Predictions of a model fitted to DFT for real and hypothetical materials

1. Lu3Nb gate electrode on a-HfO2: ML-r²SCAN (remark: a learned potential made the glass) rigid work of separation 4.01 J/m2
2. largely disordered Np3Al gate electrode on a-Al2O3, with 7 O/nm² at the interface: ML-r²SCAN (remark: a learned potential made the glass) rigid work of separation 2.48 J/m2
3. NbZr gate electrode on a-SiO2: ML-r²SCAN (remark: a learned potential made the glass) rigid work of separation 2.85 J/m2
4. MoNi gate electrode on a-SiO2: ML-r²SCAN (remark: a learned potential made the glass) rigid work of separation 1.00 J/m2
5. TaRe gate electrode on a-ZrO2: ML-r²SCAN (remark: a learned potential made the glass) rigid work of separation 3.59 J/m2
6. Al3Sr gate electrode on a-HfO2, with 7 O/nm² at the interface: ML-r²SCAN (remark: a learned potential made the glass) rigid work of separation 2.88 J/m2
7. AuRh gate electrode on a-Al2O3: ML-r²SCAN (remark: a learned potential made the glass) rigid work of separation 0.65 J/m2
8. AuNb gate electrode on a-ZrO2: ML-r²SCAN (remark: a learned potential made the glass) rigid work of separation 1.60 J/m2